Surrogate-model predictions

Formula  Theory  Remark  Work of separation [J/m^2]
CuAl2(211) (I4/mcm)/TiSb2(110) (I4/mcm) stack  surrogate r2SCAN+rVV10  -  1.87
V3B2(100) (P4/mbm)/Hf2Si(211) (I4/mcm) stack  surrogate r2SCAN+rVV10  -  4.61
Ba(110) in contact with X1 oxyorthosilicate-type La2SiO5(100)  surrogate r2SCAN+rVV10  this method failed a lab check: a work of adhesion's change between two substrates  0.8
Ge2ON2(110) (Cmc21)/PtO2(010) (Pnnm) stack  surrogate r2SCAN+rVV10  -  1.71
Fm-3m ScS(100) on P63/mmc LaSeF(10-10)  surrogate r2SCAN+rVV10  this method failed a lab check: work of separation  0.66
I4/mmm TiAl3(101) on Pbcn V2C(110)  surrogate r2SCAN+rVV10  -  4.66
La(111) on TiC(110) (rock salt structure)  surrogate r2SCAN+rVV10  this method has passed no lab check, and failed one on pairs that react  3.66
La(0001) (P63/mmc)/LaSeF(0001) (P63/mmc) stack  surrogate r2SCAN+rVV10  this method failed a lab check: work of separation  1.32
Zr(0001) in contact with δ-MoN-type MoN(10−11)  surrogate r2SCAN+rVV10  this method has passed no lab check, and failed one on pairs that react  4.5
As(0001) (R-3m)/ZrSi(010) (Cmcm) stack  surrogate r2SCAN+rVV10  -  0.75
Mo(100) (Im-3m)/ZnTe(100) (F-43m) stack  surrogate r2SCAN+rVV10  this method failed a lab check: work of separation  2.34
CdS(110) (F-43m)/InGaAs2(112) (P-4m2) [zincblende (110)] stack  surrogate r2SCAN+rVV10  -  1.3
Si3N4(0001) (P63/m)/RbLaO2(0001) (R-3m) stack  surrogate r2SCAN+rVV10  -  0.87
Fm-3m Ac(100) on Pm-3m ScF3(110)  surrogate r2SCAN+rVV10  this method failed a lab check: work of separation  0.78
Cu(110) (Fm-3m)/BaZnOS(110) (Cmcm) stack  surrogate r2SCAN+rVV10  this method failed a lab check: work of separation  1.66
Cd(0001) (P63/mmc)/TiH2(101) (I4/mmm) stack  surrogate r2SCAN+rVV10  -  1.2
Mg(0001) in contact with Co2Si-type Ni2Si(101)  surrogate r2SCAN+rVV10  this method has passed no lab check, and failed one on pairs that react  2.52
Cu(111) in contact with Ti-terminated 211 MAX-type Ti2AlN(0001)  surrogate r2SCAN+rVV10  this method has passed no lab check, and failed one on pairs that react  4.46
Pb(001) in contact with ZrO2(111) (baddeleyite type)  surrogate r2SCAN+rVV10  this method failed a lab check: a work of adhesion's change between two substrates  0.42
Li2S(111) (Fm-3m)/BN(110) (F-43m) stack  surrogate r2SCAN+rVV10  -  0.8
Rh(111) in contact with MnP-type PtSi(210)  surrogate r2SCAN+rVV10  this method has passed no lab check, and failed one on pairs that react  3.55
Sc3InN(100) (Pm-3m)/Rb2CaH4(001) (I4/mmm) stack  surrogate r2SCAN+rVV10  this method failed a lab check: work of separation  0.74
Pt3Ge(101) (I4/mcm)/Tc(0001) (P63/mmc) stack  surrogate r2SCAN+rVV10  -  4.58
PtSi(011) (Pnma)/LaZn5(10-10) (P6/mmm) stack  surrogate r2SCAN+rVV10  -  2.85